compound, theory, remark, result
Fm-3m RbCl(100) on Fm-3m PbSe(111), ML-r2SCAN+rVV10 with HSE06 band edges, -, valence band offset ΔEv (positive if lower in PbSe) -3.34 eV
CaSnO3(01-12) (R-3) covered by Ba3As14(001) (P2_1/c), ML-r2SCAN+rVV10 with HSE06 band edges, -, valence band offset ΔEv (positive if lower in CaSnO3) 2.34 eV
AgSbF6(110) (Ia-3) covered by Na2O(110) (Fm-3m), ML-r2SCAN+rVV10 with HSE06 band edges, -, valence band offset ΔEv (positive if lower in AgSbF6) 1.91 eV
SmSI(0001) (R-3m) covered by YOF(0001) (R-3m), ML-r2SCAN+rVV10 with HSE06 band edges, 4f levels left out, valence band offset ΔEv (positive if lower in SmSI) -0.75 eV